Estimated by a model fitted to DFT

Q: What does estimated HSE06 give for the W_Hf substitutional defect next to an empty Hf lattice site in polar orthorhombic HfO2?
A: The fixed-charge binding energy (q = -2) is 2.05 eV.